Predictions of a model fitted to DFT for possibly hypothetical materials (not simulated directly).

1. AlBe$_2$SbTe$_2$ in Pmmm: ML-r2SCAN+rVV10 electron effective mass 0.36 m_0
2. Ta(111) contact to GaS monolayer: ML-r2SCAN+rVV10 work per unit area to rigidly separate the interface 5.84 J m⁻²
3. Ho2CuGe4O12 in P-1: ML-r2SCAN+U E$_f$ -2.38 eV atom⁻¹
4. In$_3$TiC$_4$ in P-3m1: ML-r2SCAN, from the Fermi surface ⟨ħω_p⟩ 4.31 eV
5. CaHPO4 in P1, O migration by the vacancy mechanism, charge: -2, path: the easiest: ML-r2SCAN on a learned potential's paths migration barrier E$_m$ 0.67 eV
6. (0 0 1) InLi$_3$P$_2$ surface in P4$_2$/nmc: ML-DFT (r2SCAN) surface formation energy 0.57 J m⁻²
7. CoFe$_2$In$_{14}$Tl$_{12}$Ti$_4$ in P-3c1: ML-DFT (r2SCAN) E$_f$ 0.01 eV atom⁻¹
8. GaP with a Ti$_{0.6}$Hf$_{0.4}$O$_{1.71}$N$_{0.19}$ overlayer: ML-r2SCAN with hybrid band edges (remark: a learned potential made the glass; this method failed a lab check) CBO (Ti$_{0.6}$Hf$_{0.4}$O$_{1.71}$N$_{0.19}$ relative to GaP) 0.24 eV
9. Ti$_5$Zr$_2$HN$_5$ in P31m: ML-r2SCAN+rVV10 rigidity modulus 140 GPa
10. MoNbLiB$_6$ in P6$_3$/mmc: ML-r2SCAN, from the Fermi surface ⟨ħω_p⟩ 3.93 eV
11. (10-12) Zn$_2$IrSb surface in P-3m1: ML-DFT (r2SCAN) E$_{ads}$(O) from r2SCAN 0.53 eV
12. orthorhombic trilithium hexafluoroaluminate, temperature: 300: ML-DFT (r2SCAN) direction-averaged phonon thermal conductivity of the isotopically pure crystal at 300 K from the Boltzmann transport equation with r2SCAN 2.50 W/(m·K)
13. cesium tetrafluoroarsenate(III) (CsAsF$_4$) in P2$_1$/m: ML-DFT (r2SCAN) high-frequency dielectric constant ε$_∞$ (r2SCAN) 2.24
14. (0 1 0) MoZnBa$_2$O$_6$ surface in Pmc2$_1$: ML-DFT (r2SCAN) E$_{ads}$(H) from r2SCAN -0.48 eV
15. thallium monosulfide (TlS) in I4/mcm, (1 0 0)-oriented surface, from the bulk band edges: ML-hybrid DFT (HSE06) ionization energy 5.72 eV
16. Li3O12RbZn4 in No. 14: ML-HSE06, on the structure from r2SCAN optical dielectric constant ε$_∞$ calculated with HSE06 2.86
17. AlZn$_2$LiSe$_4$ in I-42m: ML-DD-r2SCANH with spin-orbit coupling estimated band gap 3.64 eV
18. TaSbO$_4$ in P2/m: ML-r2SCAN+rVV10 E$_f$ -2.38 eV atom⁻¹
19. SnO(001)/Ca$_3$BiN(100) stack: ML-r2SCAN+rVV10 with HSE06 band edges VBO (SnO relative to Ca$_3$BiN) -0.63 eV
20. Ba2HfTiW2O12 in P21: ML-hybrid DFT (HSE06) estimated band gap 4.65 eV
21. WMn$_3$N$_4$ in Pmn2$_1$, native N interstitial: ML-DD-RSH-CAM (remark: further charges may be stable) (+/0) charge transition level above the VBM 1.18 eV
22. NiNb2O6 in Pbcn: ML-PBEsol+U static ε$_r$ 25.1
23. HfCeO$_4$ in P2$_1$/c: ML-r2SCAN+U rigidity modulus 77 GPa
24. CrB$_4$(100)/Cr$_3$C(010), lattice match 2: ML-r2SCAN+rVV10 (remark: this method failed a lab check) work of separation per unit area 6.35 J m⁻²